Surrogate-model predictions for known or invented materials (not calculations):

We ran ML-r²SCAN with HSE06 band edges on the Ta₂Ni/CdS(0001) interface (remark: this method failed a lab check) and found that its electron Schottky barrier is -0.2 eV.
We ran ML-DFT-r2SCAN on V₃Ta₂B₂ in C2/m, monoclinic and found that its shear modulus of elasticity is 140 GPa.
We ran ML-r²SCAN+rVV10 on aluminum hafnium tantalum oxide glass (Al₀.₄₅Hf₀.₄Ta₀.₁₅O₁.₈₅) (remark: a learned potential made the glass) and found that its energy of formation is -3.4 eV atom⁻¹.
When a tetragonal Mo₂N(001)/tetragonal Sr₂TiO₄(001) Schottky contact is calculated with ML-r²SCAN+rVV10 with HSE06 band edges (remark: this method failed a lab check), the electron Schottky barrier is 0.0 eV.
When nitrogen replacing selenium in RaTl₄Se₇ in Pc, monoclinic (in the growth environment that most promotes this defect) is calculated with ML-r²SCAN+rVV10 with HSE06 band edges (remark: further charges may be stable), the defect formation enthalpy with the Fermi energy at midgap is 3.5 eV.
We ran ML-DFT-r2SCAN on the (321) surface plane of W₇Pt in Im3̄m, cubic and found that its surface energy per unit area is 3.4 J m-2.
We ran ML-r²SCAN+rVV10 on F-43m LiZnP(110) on Pca21 ZrO2(110) (remark: this method failed a lab check) and found that its separation work is 1.3 J m-2.
We ran ML-HSE06 with spin–orbit coupling on the Al₀.₅Ga₀.₅As/Al₀.₈₁₂₅Ga₀.₁₈₇₅P heterojunction grown on GaAs(001) (remark: this method failed a lab check) and found that its conduction band discontinuity ΔE_c (positive if higher in Al₀.₈₁₂₅Ga₀.₁₈₇₅P) is -0.6 eV.
We ran ML-r²SCAN+D3 on Te-As-Ge-Si glass (25 at.% As, 14 at.% Ge and 12 at.% Si, balance Te) (remark: a learned potential made the glass) and found that its ΔE_f is 0.1 eV atom⁻¹.
We ran ML-r²SCAN+rVV10 on GaSe monolayer supported on PtTe₂ and found that its work per unit area to rigidly separate the interface is 0.2 J m-2.
We ran ML-r²SCAN+D3 on Te-Si-As-S glass (25 at.% Si, 20 at.% As and 6 at.% S, balance Te) (remark: a learned potential made the glass) and found that its ΔE_f is 0.0 eV atom⁻¹.
We ran ML-r²SCAN+rVV10 on amorphous Fe47Zn28Y15Hf10 oxide (remark: a learned potential made the glass) and found that its elastic modulus is 105 GPa.
We ran ML-DFT-r2SCAN on Ca5Cu4 in P21/c and found that its B_0 is 34 GPa.
We ran ML-r²SCAN+U on CrGd₃Li₄Se₈ in R3̄m, rhombohedral and found that its m_e* is 1.3 m_0.
We ran ML-DFT-r2SCAN on a neutral actinium-site vacancy in UAc₂As₂N₂ in C2/m, monoclinic (Ac-rich chemical potentials) and found that its E_f is 6.8 eV.
When monolayer MoS2 on As(0001) is calculated with ML-r²SCAN+rVV10, the work per unit area to rigidly separate the interface is 0.3 J m-2.
When MgMn₂P₂O₈ in P1, triclinic is calculated with ML-r²SCAN+U (remark: without LO-TO splitting), the ω_max(Γ) is 1130 cm-1.
When Pd(111) on TiSi2(111) (C54 structure) is calculated with ML-r²SCAN+rVV10 (remark: this method failed a lab check), the ideal work of separation (W_sep) is 4.1 J m-2.
We ran ML-r²SCAN+rVV10 on RuAl(110) on a β-NaFeO2-structured LiGaO₂(100) substrate (remark: this method failed a lab check) and found that its ideal work of separation (W_sep) is 2.0 J m-2.
We ran ML-DFT-HSE06 on W₂Se₃O in P6̄m2, hexagonal and found that its high-frequency dielectric constant is 10.
When Cmcm TiSi2(010) on P63/mmc InGaO3(10-12) is calculated with ML-r²SCAN+rVV10 (remark: this method failed a lab check), the separation work is 2.6 J m-2.
We ran ML-HSE06 with spin–orbit coupling on the Si₀.₀₃₁₂₅Ge₀.₉₆₈₇₅/GaAs heterojunction grown on InP(001) (remark: this method failed a lab check) and found that its valence band discontinuity ΔE_v (positive if higher in Si₀.₀₃₁₂₅Ge₀.₉₆₈₇₅) is 0.5 eV.
We ran ML-r²SCAN+rVV10 on Ge-doped TiO₂ glass (19 cation % Ge) (remark: a learned potential made the glass) and found that its energy of formation is -3.0 eV atom⁻¹.
We ran ML-DFT-r2SCAN on Er₆CuS₈ in Fm3̄m, cubic and found that its resistivity ρ at 300 K is 35 μΩ-cm.
When N on O's site in Ba10MgZrO13 in Pnma is calculated with ML-DFT-HSE06 (remark: further charges may be stable), the transition level ε(0/+) measured from the VBM is 1.2 eV.
We ran ML-r²SCAN+rVV10 with HSE06 band edges on cubic Y₂Ti₂O₇(100)/rhombohedral InF₃(101̄4) and found that its valence band discontinuity ΔE_v (positive if higher in Y₂Ti₂O₇) is 2.8 eV.
When Sb-As-Ge glass (43 at.% As and 9 at.% Ge, balance Sb) is calculated with ML-r²SCAN with HSE06's shift (remark: a learned potential made the glass; this method failed a lab check), the predicted Tauc band gap is 0.3 eV.
We ran ML-r²SCAN+rVV10 on amorphous Nb79Li21 oxynitride with 58% N (remark: a learned potential made the glass) and found that its density (d) is 4.8 g/cc.
We ran ML-DFT-r2SCAN on RhB₂ in Cmce, orthorhombic and found that its formation energy per atom is -0.1 eV atom⁻¹.
We ran ML-DFT-r2SCAN on a neutral aluminum-site vacancy in AlPdSr₂ in Amm2, orthorhombic (Al-rich chemical potentials) and found that its E_f is 1.0 eV.
We ran ML-DFT-r2SCAN on a neutral magnesium-site vacancy in Ho₄DyMg₃ in Pmn2₁, orthorhombic (Mg-rich chemical potentials) and found that its E_f is 1.4 eV.
We ran ML-RPBE on the (0001) surface of MgHfO3 in R-3 and found that its RPBE-calculated hydrogen adsorption energy ΔE_H* is 2.0 eV.